Values estimated by a neural network (not simulated directly):

B–Si–La–O–N glass (19.1 at.% B, 15.1 at.% Si, 5.6 at.% La, 45.7 at.% O and 14.4 at.% N) was studied in ML-r2SCAN+rVV10 (remark: a learned potential made the glass), where its Young's modulus equals 72 GPa.

A silver atom occupying an arsenic lattice site in ordered Ga0.25Al0.75As (P-43m, no. 215) was studied in ML-hybrid DFT (HSE06) (remark: further charges may be stable), where its transition level above valence band (0/-1) equals 1.0 eV.

Within ML-RPBE, a (111)-oriented Sc3Rh4Cu surface (P4/mmm, no. 123) is found to have an adsorption energy of N by RPBE of -0.7 eV.

The (01-12) surface of Si (R-3m) was studied in ML-r2SCAN+rVV10, where its surface energy equals 1.5 J/m².

a (011)-oriented Rb2Ga2Se5 surface (Cmcm, no. 63) was studied in ML-r2SCAN+rVV10, where its surface energy equals 0.3 J/m².

Within ML-DFT (r2SCAN), BaSrFeNO6 (P-1, no. 2) is found to have a mean electron effective mass of 3 electron masses.

CaPdCuGa (R3m, no. 160) was studied in ML-DFT (r2SCAN), where its predicted band gap equals 0.0 eV.

Within ML-DFT (r2SCAN), the Ru_Pd–Pd_Ru double antisite in RuPdAs6 (Pn-3, no. 201) (charge: 0) is found to have an energy to exchange two nearby atoms of 1.1 eV.

Within ML-hybrid DFT (HSE06), CsOF4 (C2/c, no. 15) is found to have a predicted band gap of 3.1 eV.

Within ML-r2SCAN+U, Ag2FeCoO4 (P-3m1, no. 164) is found to have a mean electron effective mass of 1.2 electron masses.

a BaF2(111)/CuGaSe2(101) heterostructure was studied in ML-r2SCAN+rVV10 with HSE06 band edges, where its valence offset (film less substrate) equals -4.5 eV.

Within ML-r2SCAN with HSE06's shift, Si–B–Al–Ba–O–N glass (30.3 at.% Si, 3.5 at.% B, 3.2 at.% Al, 2.4 at.% Ba, 35.8 at.% O and 24.9 at.% N) (remark: a learned potential made the glass; this method failed a lab check) is found to have a predicted Tauc gap of 5.2 eV.

Within ML-r2SCAN+D3, SiAs glass (atomic ratio Si:As = 46:54) (remark: a learned potential made the glass) is found to have a formation energy of -0.3 eV/atom.

an Al(111) coating on CaTiO3(100) was studied in ML-r2SCAN+rVV10 (remark: this method failed a lab check), where its work of separation equals 1.2 J/m².

Within ML-DFT (r2SCAN), TaPt3/SiGe(110) is found to have an interface energy of 0.4 J/m².

a (201)-oriented CuFeF5 surface (Pnma, no. 62) was studied in ML-r2SCAN+U, where its ionization potential equals 8.3 eV.

KTiS2 (R-3m, no. 166) was studied in ML-DFT (r2SCAN), where its predicted band gap equals 0.0 eV.

Within ML-r2SCAN+rVV10, F-43m CdTe(110) on R-3m Ba3V2O8(0001) (remark: this method failed a lab check) is found to have a work of separation of 0.2 J/m².

Within an ML model of a dielectric-dependent hybrid+SOC, a KxAg1−xTaO3 (x = 0.5)/SrSnO3 heterostructure, (001) orientation, at the in-plane lattice constant of Y0.5Bi0.5ScO3 (remark: this method failed a lab check) is found to have a hole barrier from the first layer into the second of 0.8 eV.

RbYS4 (P4/nbm, no. 125) (temp. 300 K) was studied in ML-r2SCAN+rVV10, where its isotopically pure lattice thermal conductivity equals 3.1 W/(m K).

Within ML-DFT (r2SCAN), a (105)-oriented LaGe2 surface (I41/amd, no. 141) is found to have a work function of 3.6 eV.

Within ML-DFT (r2SCAN), a (011)-oriented Al2Ge2N5 surface (C2/m, no. 12) is found to have a surface energy of 1.3 J/m².

The (201) surface of YI3 (Pnma) was studied in ML-r2SCAN+rVV10, where its surface energy equals 0.2 J/m².

Within ML-HSE06 on a learned potential's paths, yttrium vacancy hopping in orthorhombic YAlO3 (ion charge: 3, path: the easiest) is found to have a migration barrier of 4.1 eV.

Within ML-r2SCAN+rVV10, BL Mg3Ge4O10(OH)2 (remark: this method failed a lab check) is found to have a work of separation of 0.32 J/m².

Within ML-r2SCAN+U, Ra2AlBSbRuO12 (P-31c, no. 163) is found to have a hole mass of 6 m_e.

Within ML-DFT (r2SCAN), a neutral Fe vacancy in Ti5MnFe2Pd (R3m) (Fe-rich) is found to have a formation energy of 1.4 eV.

The barium self-interstitial in BaThTe3 (Pnma, no. 62) was studied in ML-r2SCAN+rVV10 with HSE06 band edges (remark: further charges may be stable), where its transition level above valence band (+1/0) equals 1.3 eV.

P63mc AlN(10-10) on Pmc21 AlInN2(100) [wurtzite (11-20)] was studied in ML-r2SCAN+rVV10 (remark: this method failed a lab check), where its work of separation equals 2.9 J/m².

Within ML-DFT (PBEsol), Ta4Mo3PtSb2N4 (P-6m2, no. 187) is found to have a predicted band gap of 0.0 eV.

Within ML-r2SCAN with HSE06 band edges, LaS/InGaAs2(001) (remark: this method failed a lab check) is found to have an electron barrier of -0.1 eV.

Within ML-DFT (r2SCAN), TlIn8Pb2 (I4/mmm, no. 139) is found to have a bulk modulus of 38 GPa.